Within ML-r2SCANh, Ga4AsP3 (Amm2) (remark: without LO-TO splitting) is found to have a top optical phonon of 380 cm⁻¹.

GaAlOx glass (Ga:Al = 90:10) was studied in ML-HSE (remark: a learned potential made the glass), where its estimated gap with tail states equals 4.15 eV.

Within ML-HSE06 + SOC, In0.75Ga0.25As0.25P0.75/In0.4375Ga0.5625As on InP(001) (remark: this method failed a lab check) is found to have a hole barrier from the first layer into the second of -0.28 eV.

Within ML-r2SCAN+rVV10, HgAg4P12 (P21/c) (at 300 K) is found to have an isotopically pure lattice thermal conductivity of 0.69 W/(m K).

A substitutional chlorine impurity at the sulfur site in Ru2Rb4SF10 (Pc) was studied in ML-r2SCAN+rVV10 with HSE06 band edges (remark: further charges may be stable), where its transition level above valence band (+1/0) equals 1.28 eV.

VCrPt6 (P4/mmm) was studied in ML-r²SCAN, where its energy of formation equals -0.44 eV per atom.

Within ML-HSE06 + SOC, the In0.5Ga0.5As/Al0.75Ga0.25As0.25Sb0.75 heterojunction, (001) orientation, at the in-plane lattice constant of In0.25Al0.75As (remark: this method failed a lab check) is found to have a hole barrier from the first layer into the second of -0.41 eV.

Pt(001) on top of LiGaO2(010) (β-NaFeO2 structure) was studied in ML-r2SCAN+rVV10 (remark: this method failed a lab check), where its work of separation equals 1.59 J/m².

Within ML-r²SCAN, ZnCu4Nb (F-43m) is found to have an estimated band gap of 0.00 eV.

amorphous Ni76Ti15Ba9 oxide was studied in ML-r²SCAN (remark: a learned potential made the glass), where its static dielectric constant equals 14.2.

Within ML-r2SCAN+rVV10, amorphous Fe63Al25Sc12 oxide (remark: a learned potential made the glass) is found to have a density of 4.49 g/cm³.

tetragonal BaAu2O4(112) on top of hexagonal ZnO(10-10) was studied in ML-r2SCAN+rVV10 with HSE06 band edges, where its valence offset (film less substrate) equals 0.12 eV.